Machine-learning estimates for real and hypothetical materials (not calculations):

ML-DFT (r2SCAN) predicts that the Sr-Ag-In compound SrAg2In5 (Pbca, orthorhombic) has a DOS at the Fermi level of 0.326 per eV per atom.